ML-r2SCAN with HSE06 band edges predicts that C on O's site in Mg2P2O7 (space group C2/m) (remark: further charges may be stable) has a transition level ε(0/-1) measured from the VBM of 2.8 eV.
ML-r2SCAN meta-GGA gives Hf4 O16 Sn3 Ti1 (space group Immm) a predicted band gap of 2.8 eV.
ML-r2SCAN meta-GGA predicts that Fe3Ge on c-BN(001) has a γ$_{int}$ of 4.9 J/m².
ML-r2SCAN meta-GGA predicts that the Si impurity in HCP Co at T = 550 K has a Gibbs free energy of grain boundary segregation of -0.3 eV.
an ML model of the study of a defect (r2SCAN, against HSE06's band edges) predicts that Se at the O position in aluminum phosphate (space group I4$_1$/amd) (remark: further charges may be stable) has a defect formation energy for a midgap Fermi level, minimized over the allowed atomic chemical potentials of 3.6 eV.
ML-r2SCAN meta-GGA predicts that ZnFe15Ge4 (space group P4/mmm) has a predicted band gap of 0.0 eV.
ML-r2SCAN+rVV10 with HSE06 band edges gives a PdBi$_2$ contact to ML SnS$_2$ (remark: this method failed a lab check) a φ$_{Bn}$ of 0.2 eV.
ML-r2SCAN+D3 gives a-Sb–Se (31 at.% Sb and 69 at.% Se) (remark: a learned potential made the glass) an E$_{form}$ of -0.1 eV/atom.